# Values estimated by a neural network for real and hypothetical materials (not first-principles results)

ML-r²SCAN run on Tm3Ta2Ti6Ga4Pt6 in P1, no. 1 finished: plasma frequency = 1.71 eV
ML-r²SCAN+rVV10 with HSE06 band edges run on CuFeO2 (01-12) (R-3m) covered by PtSn2 (111) (Fm-3m) (remark: this method failed a lab check) finished: electron barrier = 0.73 eV
ML-HSE06+SOC run on In0.1875Ga0.8125As0.25Sb0.75/In0.3125Al0.6875As0.5Sb0.5 interface, (001) orientation, at the in-plane lattice constant of In0.375Ga0.625As (remark: this method failed a lab check) finished: electron barrier from the first layer into the second = 0.27 eV
an ML model of a dielectric-dependent hybrid+SOC run on SrZr0.75Hf0.25O3/YInO3 on BaSnO3(001) (remark: this method failed a lab check) finished: electron barrier from the first layer into the second = -0.76 eV
ML-r²SCAN+rVV10 with HSE06 band edges run on NbC (100)/1L-HfSe2 (remark: this method failed a lab check) finished: electron barrier = 0.19 eV
ML-r²SCAN+rVV10 run on Pt (110) (Fm-3m) on top of IrP3 (110) (Im-3) (remark: this method failed a lab check) finished: work of separation = 3.86 J/m²
an ML model of the study of adsorption in HSE06 (starting from r²SCAN's structures) run on SrO in Fm-3m, (111) surface finished: adsorption energy of H by HSE06 = -0.26 eV
ML-r²SCAN+rVV10 run on Sr2SnS4 in P2_1/m, no. 11 finished: hole mass = 0.84 m_e
ML-r²SCAN run on B2Se3 in R32, no. 155, (0001) slab finished: ionization potential = 5.93 eV
ML-r²SCAN+rVV10 run on V2Te (2L) (remark: this method failed a lab check) finished: work of separation = 0.424 J/m²
ML-r²SCAN+rVV10 run on amorphous Ag27Se73 (remark: a learned potential made the glass) finished: Young's modulus = 26.4 GPa
ML-r²SCAN with HSE06 band edges run on Mo2TeSe3 in P-6m2, no. 187, V_Se defect, growth conditions giving the lowest defect formation energy (remark: further charges may be stable) finished: formation energy with Fermi level in mid gap = 2.23 eV
ML-r²SCAN run on Sc5MgFe4 in P4/m, no. 83, (130) slab finished: work function = 3.33 eV
ML-r²SCANh run on TiPbO3 in R3m finished: electronic permittivity = 6.19
ML-r²SCAN run on Ba7Gd3MoO28 in Fmm2, no. 42, (010) slab, from the bulk band edges finished: ionization potential = 4.97 eV
ML-r²SCAN run on Sr4MgO5 in I4 finished: electronic permittivity = 3.50